Crystal, Symmetry, Functional, Remark, Highest phonon wavenumber at q = 0 (without LO–TO splitting) [cm^-1]
LaGdMgTiO6, Ibca, ML-r²SCAN, without LO-TO splitting, 741